Surrogate-model predictions

ML-estimated r2SCAN+rVV10 run on rock-salt KH(110)/tetragonal ZnGeAs2(101) finished: ideal work of separation = 0.86 J m⁻²
ML-estimated r2SCAN+rVV10 run on cubic YbHg(110)/orthorhombic Pd7Se4(010) finished: ideal work of separation = 2.9 J m⁻²
ML-estimated r2SCAN+rVV10 run on Pb(001)–Ca-terminated CaTiO3(010) (orthorhombic perovskite type) interface (remark: this method failed a lab check: a work of adhesion's change between two substrates) finished: ideal work of separation = 0.41 J m⁻²
ML-estimated r2SCAN+rVV10 run on cubic Y2O3(110)/tetragonal HfO2(100) finished: ideal work of separation = 3.16 J m⁻²
ML-estimated r2SCAN+rVV10 run on Fe(110) on B-ended W2B(001) (CuAl2 structure) (remark: this method has passed no lab check, and failed one on pairs that react) finished: ideal work of separation = 4.73 J m⁻²
ML-estimated r2SCAN+rVV10 run on orthorhombic Rb2P3(111)/cubic CsPbBr3(100) finished: ideal work of separation = 0.55 J m⁻²
ML-estimated r2SCAN+rVV10 run on cubic PdCu3(111)/bcc Cr(110) finished: ideal work of separation = 3.86 J m⁻²
ML-estimated r2SCAN+rVV10 run on tetragonal Ni3P(100)/rutile RuO2(110) finished: ideal work of separation = 2.38 J m⁻²
ML-estimated r2SCAN+rVV10 run on P6/mmm YGa2(10-11) on Pm-3m HfRu(100) finished: ideal work of separation = 3.62 J m⁻²
ML-estimated r2SCAN+rVV10 run on Pm-3m RbAu(110) on P-1 Te3SeO8(001) finished: ideal work of separation = 0.44 J m⁻²
ML-estimated r2SCAN+rVV10 run on cubic LaS(100)/β-Mo2N(001) finished: ideal work of separation = 1.92 J m⁻²
ML-estimated r2SCAN+rVV10 run on hexagonal LiO(10-10)/orthorhombic Ca2Ge(001) finished: ideal work of separation = 2.53 J m⁻²
ML-estimated r2SCAN+rVV10 run on Cmcm FeAl6(100) on Cmcm Fe3Al2Si4(010) finished: ideal work of separation = 2.94 J m⁻²
ML-estimated r2SCAN+rVV10 run on Pm-3m Ca3PN(100) on P63/mmc BaNiO3(11-20) finished: ideal work of separation = 1.76 J m⁻²
ML-estimated r2SCAN+rVV10 run on cubic BaS(100)/tetragonal GeO2(100) finished: ideal work of separation = 0.65 J m⁻²
ML-estimated r2SCAN+rVV10 run on rhombohedral NdAlO3(11-20)/monoclinic Cu2SnS3(010) finished: ideal work of separation = 1.01 J m⁻²
ML-estimated r2SCAN+rVV10 run on Im-3m Cr(100) on P63/mmc MnTe(10-10) (remark: this method failed a lab check: work of separation) finished: ideal work of separation = 1.44 J m⁻²
ML-estimated r2SCAN+rVV10 run on hexagonal GaN(10-10)/rhombohedral InSe(0001) finished: ideal work of separation = 0.36 J m⁻²
ML-estimated r2SCAN+rVV10 run on orthorhombic NiSi(001)/tetragonal Hf3Te2(001) finished: ideal work of separation = 0.67 J m⁻²
ML-estimated r2SCAN+rVV10 run on hexagonal Yb3Si5(10-11)/D03 LaMg3(110) finished: ideal work of separation = 1.84 J m⁻²
ML-estimated r2SCAN+rVV10 run on V(110)–Li-terminated LiAlO2(101) (γ-LiAlO2 type) interface (remark: this method failed a lab check: a work of adhesion's change between two substrates) finished: ideal work of separation = 1.08 J m⁻²
ML-estimated r2SCAN+rVV10 run on spinel Mg2GeO4(110)/cubic BaSnO3(110) finished: ideal work of separation = 3.29 J m⁻²
ML-estimated r2SCAN+rVV10 run on fluorite-type NiSi2(111)/cubic HfRu(100) finished: ideal work of separation = 4.63 J m⁻²
ML-estimated r2SCAN+rVV10 run on L12 CuAu3(110)/body-centered tetragonal In(110) finished: ideal work of separation = 2.28 J m⁻²